Approximate values from a learned model for real and hypothetical materials (not simulated directly).

NiY2O4 (space group P4122), (100) surface plane, from the bulk band edges by ML-HSE06 hybrid DFT => ionisation energy 5.48 eV
bilayer BiTe2 by ML-r2SCAN+rVV10 (remark: this method failed a lab check) => work of separation W_sep 0.355 J m-2
BaF2 (barium fluoride) (space group Fm-3m) by ML-r2SCAN meta-GGA => high-frequency relative permittivity 2.25
MoCoGe (space group I41md) by ML-r2SCAN meta-GGA => formation enthalpy -0.02 eV/atom
SnScGaF6 (space group P21/c) by ML-r2SCAN meta-GGA => hole mass 3.7 mₑ
CoAl (110)/InTaO4 (−111) interface by ML-r2SCAN+rVV10 with HSE06 band edges => Ec − EF at the interface 1.78 eV
YbMnGe (space group R-3) by ML-r2SCAN, quasi-harmonic to first order => average linear CTE at room temperature (r2SCAN) 13.9 ppm/°C
C13H22O3 (space group P21) by ML-r2SCAN+rVV10 => formation enthalpy -0.26 eV/atom
Li2YPuS4 (space group P2/m), neutral S vacancy, S-rich by ML-r2SCAN meta-GGA => formation enthalpy 4.42 eV
CdSe (cadmium selenide) (space group F-43m), H interstitial by an ML model of the study of a defect (r2SCAN, against HSE06's band edges) (remark: further charges may be stable) => defect formation energy for a midgap Fermi level, minimized over the allowed atomic chemical potentials 1.34 eV
Li5Fe3O8 (space group P21/c) by ML-r2SCAN and HSE06 => high-frequency relative permittivity 5.40
NbSe2I3Cl (space group P1) by ML-r2SCAN+D4 => shear modulus G 6.5 GPa